# Output of a DFT surrogate for possibly hypothetical materials (not calculations)

ML-r²SCAN run on VCu2AuN (space group P4/mmm) finished: elastic tensor component C12 = 114 GPa
ML-r2SCAN+rVV10 run on O-terminated PdCoO2 (0001) (delafossite structure)/Ba (110) interface finished: interface spacing = 1.72 angstrom
ML-r²SCAN run on tetragonal AlAg3 (space group I4/mmm, no. 139) finished: theoretical density = 8.85 g/cm3
ML-r2SCAN+rVV10 run on tetragonal Bi5GaY8 (space group I-4, no. 82) finished: net spin moment = 0.400 Bohr magnetons per atom